Output of a DFT surrogate for materials that may not exist (not calculations).

* Cs3RbCd4S4I4 (space group P4/nmm, #129): ML-r²SCAN+rVV10 predicted band gap 2.40 eV